Calculated results with some random noise added

approximate HSE06 predicts that Al on Zr's site next to N on O's site in HfZrO4 (space group Pc) (an ordered alloy) has an energy gain upon Al_Zr(-1) + N_O(0) → Al_Zr–N_O(-1) of 0.77 eV. approximate HSE06 predicts that a C atom occupying a B site in bulk hexagonal BN has a (0/-1) level measured from the valence band maximum of 5.26 eV.